Surrogate-model predictions

Crystal & Method & Remark & Interfacial work of separation [J/m^2] \\
\hline
film of La (111) on matlockite-type LaOBr (001) & ML-estimated r2SCAN+rVV10 & this method failed a lab check: a work of adhesion's change between two substrates & 0.59 \\